Estimates for ideal, clean interfaces

Pt (001) bonded to Zr-terminated aluminium diboride-structured ZrB2 (0001) by estimated r2SCAN+rVV10 (remark: this method has passed no lab check, and failed one on pairs that react) => work of separation 6.65 J/m²
Cu3VSe4 (100) [P-43m] covered by TbAs (100) [Fm-3m] by estimated r2SCAN+rVV10 (remark: this method failed a lab check: work of separation) => work of separation 1.04 J/m²
P21/m HfSe3(001) on P42/mnm MgF2(110) by estimated r2SCAN+rVV10 => work of separation 0.22 J/m²
Ag2F (01-11) [P-3m1] covered by TiH2 (112) [I4/mmm] by estimated r2SCAN+rVV10 => work of separation 2.3 J/m²
RhSi (100) [P213] covered by Tm (10-11) [P63/mmc] by estimated r2SCAN+rVV10 => work of separation 3.73 J/m²
Fm-3m Pt(110) on Pnma YScO3(110) by estimated r2SCAN+rVV10 (remark: this method failed a lab check: work of separation) => work of separation 1.65 J/m²
W2B (101) [I4/mcm] covered by ZrN (100) [Fm-3m] by estimated r2SCAN+rVV10 => work of separation 3.29 J/m²
AgBr (100) [Fm-3m] covered by BaNbO3 (100) [Pm-3m] by estimated r2SCAN+rVV10 (remark: this method failed a lab check: work of separation) => work of separation 1.28 J/m²